{"compound": "CsRbIn2Cl8", "space_group": "I-4", "method": "ML-r²SCAN + SOC", "magnitude of the conduction-band spin splitting [meV]": 0}